Learned estimates of DFT results.

When BiCuFe3N2O12 (space group P21/c, monoclinic) is calculated with ML-r2SCAN+U (remark: without LO-TO splitting), the top zone-centre optical mode is 1286 cm^-1.
We ran ML-r2SCAN+rVV10 on a-Hf0.79Y0.21O0.3N1.063 (remark: a learned potential made the glass) and found that its energy of formation is -2.2 eV/atom.
When SrK2P2O7 (space group C2/c, monoclinic) is calculated with ML-r2SCAN, the estimated band-gap energy is 5.7 eV.
When C dissolved in Co at 650 K is calculated with ML-r2SCAN, the intergranular segregation free energy is -0.7 eV.
We ran ML-r2SCAN with HSE06 band edges on Mg on Na's site in Na4PbO4 (space group P-1) (in the growth that favours it most) (remark: further charges may be stable) and found that its formation energy ΔEf with the Fermi level at the center of the bandgap is -0.1 eV.
When Ca4PdGa3 (space group Pmm2) is calculated with ML-r2SCAN, the E_form is -0.6 eV/atom.
We ran ML-r2SCAN+rVV10 on Pd3IrBiMnK2 (space group P21, monoclinic) and found that its plasma energy ħω_p is 2.1 eV.
When C6H10Ag2I2N2S2 (space group P-1, triclinic) is calculated with ML-r2SCAN and r2SCAN+rVV10, the high-frequency dielectric constant is 3.6.
When Ce3Ca2Ra4O12 (space group Cm, monoclinic) (temp. 300 K) is calculated with ML-r2SCAN, the isotopically pure κph is 1.5 W/(m·K).
We ran ML-r2SCAN+rVV10 on SnS2 monolayer/TiN(100) and found that its work per unit area to rigidly separate the interface is 1.2 J m⁻².
We ran ML-r2SCAN on HgS2 (space group Pa-3, cubic) and found that its hole eff. mass is 0.4 m_0.
When VGdO4 (space group P21/c, monoclinic) (temp. 300 K) is calculated with ML-r2SCAN, the isotopically pure κph is 2.4 W/(m·K).